Values estimated by a neural network (not calculations)

1. monoclinic C12H8O2S in #4: ML-r²SCAN A^U 2.7
2. monoclinic K2PbTh2Te6 (potassium lead thorium telluride) in #12, T = 300 K: ML-r²SCAN+rVV10 lattice thermal diffusivity α_L 1.0 mm²/s
3. trigonal Fe2Ga2Se5 (iron gallium selenide) in #164: ML-r²SCAN+rVV10 ω_p,max 1.5 eV
4. TiNb3B8Mo3Pb in Pm: ML-r²SCAN magnetisation μ_0M 0.02 T
5. tetragonal LaTi2W2O (lanthanum titanium tungsten oxide) in #109: ML-r²SCAN reflectivity at 550 nm 54 %
6. orthorhombic Ga3SiAg2W2 in #64: ML-r²SCAN absorption cross section per unit volume of a small sphere in water from 700 to 1350 nm 4.2 μm²/μm³
7. monoclinic Sr3SeY2O9 in #5: ML-r²SCAN+U elastic modulus c11 208 GPa
8. film of rhombohedral Sb(0001) on rhombohedral BiAlO3(11-20): ML-r²SCAN+rVV10 shortest interatomic distance across the interface 2.5 Å